ML-r²SCAN gives Sr2Y4O7 in C2/m (temp. 300 K) an isotopically pure lattice thermal conductivity of 7 W m-1 K-1.

ML-r²SCAN predicts that HgIn2Bi6(1 1 1) in Immm has a surface energy of 0.3 J/m^2.

ML-RPBE predicts that the (10-12) surface of Nb10Ge6P in P-31m has a N adsorption energy (RPBE) of -1.5 eV.

ML-r2SCAN+U gives YZnFeSnO6 in Pc a hole eff. mass of 7 mₑ.